Q: What does ML-DFT-r2SCAN give for V_Al× in AlInF6 (Fm-3m) (Al-rich chemical potentials)?
A: The net moment change is 1.78 μB.

Task: estimate the ML-DFT-r2SCAN result for V_O× in KGaS2O8 (C2/m) (O-rich chemical potentials).
Answer: net moment change -0.01 μB